- Ag1 Eu1 Ga3 [I4mm]: ML-GGA-PBEsol electron-phonon resistivity at 300 K 18.7 uOhm cm
- Mn2Cr3O10 [P42/mnm]: ML-GGA-PBEsol electron-phonon resistivity at 300 K 81 uOhm cm
- Al3 Co2 Cu4 [P-62m]: ML-r²SCAN electron-phonon resistivity at 300 K 16.6 uOhm cm
- CaAl2InCu2Sn3 [P-1]: ML-r²SCAN electron-phonon resistivity at 300 K 21.8 uOhm cm
- Au4 Bi2 Ca1 Y3 [I-42m]: ML-GGA-PBEsol electron-phonon resistivity at 300 K 52 uOhm cm
- Zr8Be2TcGe6As4N [P4/mmm]: ML-r²SCAN electron-phonon resistivity at 300 K 35.5 uOhm cm
- Cu3 Ge1 La2 [Fmmm]: ML-r²SCAN electron-phonon resistivity at 300 K 84 uOhm cm
- Ti2NH [P-3m1]: ML-r²SCAN electron-phonon resistivity at 300 K 21.9 uOhm cm
- Au1 La1 N1 [P4/nmm]: ML-r²SCAN electron-phonon resistivity at 300 K 41.5 uOhm cm
- Cr1 Hf1 P1 [Pnma]: ML-r²SCAN electron-phonon resistivity at 300 K 83 uOhm cm
- Ga2 Pt1 [I4/mmm]: ML-r²SCAN electron-phonon resistivity at 300 K 12.7 uOhm cm
- Cu7 Li3 P4 [R3m]: ML-PBEsol + spin-orbit coupling electron-phonon resistivity at 300 K 29.8 uOhm cm
- N5 O2 Te5 [C2/m]: ML-r²SCAN electron-phonon resistivity at 300 K 92 uOhm cm
- Co1 Pt8 Rh2 [C2/m]: ML-r²SCAN electron-phonon resistivity at 300 K 21.5 uOhm cm
- Ba1 Hg1 Pd5 Sn1 [P-1]: ML-r²SCAN electron-phonon resistivity at 300 K 21.4 uOhm cm
- Ca3Pd4Si4 [Immm]: ML-r²SCAN electron-phonon resistivity at 300 K 30.5 uOhm cm